Calculated results with some random noise added

| compound | space group | system | functional | migration barrier (in all three dimensions) [eV] |
|---|---|---|---|---|
| GaAs | F-43m | vanadium migration by the interstitial mechanism, zinc-blende, charge +2, unpaired electrons: 3 | approximate hybrid DFT (HSE06) | 1.6 |